A fitted model's guesses for possibly hypothetical materials (not simulated directly).

[ML-r²SCAN] vanadium oxyphosphate (C2), temperature: 300: isotropic average of the lattice thermal conductivity tensor at room temperature without isotopic disorder (phonon Boltzmann equation, r2SCAN meta-GGA) = 5.6 W/(m·K)
[ML-r2SCAN+rVV10] Zr6Re2AgO22 (Imm2), at 300 K: phonon thermal conductivity of the isotopically pure crystal = 1.98 W/(m·K)
[ML-r²SCAN] Zn2Rb2Sb7As (P21/m), temperature: 300: isotropic average of the lattice thermal conductivity tensor at room temperature without isotopic disorder (phonon Boltzmann equation, r2SCAN meta-GGA) = 0.92 W/(m·K)
[ML-r²SCAN] C16H18N2 (P-1), temperature: 300: isotropic average of the lattice thermal conductivity tensor at room temperature without isotopic disorder (phonon Boltzmann equation, r2SCAN meta-GGA) = 1.74 W/(m·K)
[ML-r²SCAN] RuAgF4 (P21/c), at 300 K: phonon thermal conductivity of the isotopically pure crystal = 1.25 W/(m·K)
[ML-r2SCAN+rVV10] AgErBaSe3 (Cmcm), at 300 K: phonon thermal conductivity of the isotopically pure crystal = 1.74 W/(m·K)
[ML-r2SCAN+U] DyBi2FeO6 (R3), at 300 K: phonon thermal conductivity of the isotopically pure crystal = 2.11 W/(m·K)
[ML-r²SCAN] Sn2Ce2BrClO8 (C2/m), at 300 K: phonon thermal conductivity of the isotopically pure crystal = 3.3 W/(m·K)
[ML-r²SCAN] HgCu2PTe2S2 (P-1): isotropic average of the lattice thermal conductivity tensor at room temperature without isotopic disorder (phonon Boltzmann equation, r2SCAN meta-GGA) = 0.62 W/(m·K)
[ML-r²SCAN] Sc2ZnS4 thiospinel, at 300 K: phonon thermal conductivity of the isotopically pure crystal = 9.1 W/(m·K)
[ML-r2SCAN+rVV10] InCuGe2P4 (Pc), temperature: 300: isotropic average of the lattice thermal conductivity tensor at room temperature without isotopic disorder (phonon Boltzmann equation, r2SCAN meta-GGA) = 26.3 W/(m·K)
[ML-r²SCAN] Ti3Be4O10 (Pbca): isotropic average of the lattice thermal conductivity tensor at room temperature without isotopic disorder (phonon Boltzmann equation, r2SCAN meta-GGA) = 6.7 W/(m·K)
[ML-r²SCAN] C10H8CaO11Zn (P-1): isotropic average of the lattice thermal conductivity tensor at room temperature without isotopic disorder (phonon Boltzmann equation, r2SCAN meta-GGA) = 1.75 W/(m·K)
[ML-r²SCAN] Ag2In2Zn11Mg2Se16 (P1), temperature: 300: isotropic average of the lattice thermal conductivity tensor at room temperature without isotopic disorder (phonon Boltzmann equation, r2SCAN meta-GGA) = 2.29 W/(m·K)
[ML-r²SCAN] AlY6BTe12 (Cmc21), temperature: 300: isotropic average of the lattice thermal conductivity tensor at room temperature without isotopic disorder (phonon Boltzmann equation, r2SCAN meta-GGA) = 0.97 W/(m·K)
[ML-r²SCAN] TeRuO3 (P6322): isotropic average of the lattice thermal conductivity tensor at room temperature without isotopic disorder (phonon Boltzmann equation, r2SCAN meta-GGA) = 9.4 W/(m·K)
[ML-r²SCAN] NaCoPtO4 (Imma), temperature: 300: isotropic average of the lattice thermal conductivity tensor at room temperature without isotopic disorder (phonon Boltzmann equation, r2SCAN meta-GGA) = 29.4 W/(m·K)
[ML-r²SCAN] IrVGe (F-43m), temperature: 300: isotropic average of the lattice thermal conductivity tensor at room temperature without isotopic disorder (phonon Boltzmann equation, r2SCAN meta-GGA) = 33 W/(m·K)
[ML-r²SCAN] Y7ScAg8Se16 (P3m1), at 300 K: phonon thermal conductivity of the isotopically pure crystal = 0.51 W/(m·K)
[ML-r²SCAN] ZnZrN2 (P3m1): isotropic average of the lattice thermal conductivity tensor at room temperature without isotopic disorder (phonon Boltzmann equation, r2SCAN meta-GGA) = 8.3 W/(m·K)
[ML-r²SCAN] MgY4S7 (Cmmm), at 300 K: phonon thermal conductivity of the isotopically pure crystal = 2.47 W/(m·K)
[ML-r2SCAN+rVV10] PRe5Te8 (P1), temperature: 300: isotropic average of the lattice thermal conductivity tensor at room temperature without isotopic disorder (phonon Boltzmann equation, r2SCAN meta-GGA) = 6.6 W/(m·K)
[ML-r2SCAN+rVV10] Rb2KAlAs2 (Ibam), at 300 K: phonon thermal conductivity of the isotopically pure crystal = 1.27 W/(m·K)
[ML-r²SCAN] Pb2TcO4 (P42/mbc), at 300 K: phonon thermal conductivity of the isotopically pure crystal = 2.67 W/(m·K)
[ML-r2SCAN+rVV10] Sn2Ga2BaTe8 (P21/c), at 300 K: phonon thermal conductivity of the isotopically pure crystal = 0.39 W/(m·K)
[ML-r²SCAN] W3Cu2O8 (Cm): isotropic average of the lattice thermal conductivity tensor at room temperature without isotopic disorder (phonon Boltzmann equation, r2SCAN meta-GGA) = 4.0 W/(m·K)
[ML-r²SCAN] YBaBO4 (P-1): isotropic average of the lattice thermal conductivity tensor at room temperature without isotopic disorder (phonon Boltzmann equation, r2SCAN meta-GGA) = 1.90 W/(m·K)
[ML-r2SCAN+rVV10] Ga4Ge2SeO (I-42d), at 300 K: phonon thermal conductivity of the isotopically pure crystal = 6.9 W/(m·K)
[ML-r2SCAN+rVV10] NaSnSbTe3 (P3m1): isotropic average of the lattice thermal conductivity tensor at room temperature without isotopic disorder (phonon Boltzmann equation, r2SCAN meta-GGA) = 0.87 W/(m·K)
[ML-r2SCAN+rVV10] Rb2PoSe3 (C2/m), at 300 K: phonon thermal conductivity of the isotopically pure crystal = 0.69 W/(m·K)
[ML-r²SCAN] Mn9O8 (P21/m), at 300 K: phonon thermal conductivity of the isotopically pure crystal = 4.7 W/(m·K)
[ML-r2SCAN+U] Cu2Al2SbAsO12 (P21/m), at 300 K: phonon thermal conductivity of the isotopically pure crystal = 14.6 W/(m·K)